Learned estimates of DFT results for materials that may not exist (not simulated directly).

ML-r2SCAN predicts that Ta₅Ru₆Zn (space group P4/m, No. 83) has an estimated bandgap energy of 0.0 eV.
ML-r2SCAN predicts that Pd₁₆Cd₇AuSi₈Te₈P₂₄ (space group Cm, No. 8) has an estimated bandgap energy of 0.0 eV.
ML-r2SCAN predicts that Lu₂GeO₅ (space group Pnma, No. 62) has an estimated bandgap energy of 4.1 eV.
ML-r2SCAN gives SmY35Mo6O72 (space group P1) (remark: 4f levels left out) an estimated bandgap energy of 2.6 eV.
ML-r2SCAN predicts that Sc₃Ge₂ (space group P2₁/c, No. 14) has an estimated bandgap energy of 0.0 eV.
ML-r2SCAN predicts that Rb₆CrF₁₂ (space group P1̄, No. 2) has an estimated bandgap energy of 0.4 eV.
ML-r2SCAN predicts that Ag₆ZnO₈ (space group P1, No. 1) has an estimated bandgap energy of 0.0 eV.
ML-r2SCAN gives Cs2IN3 (space group P1) an estimated bandgap energy of 3.7 eV.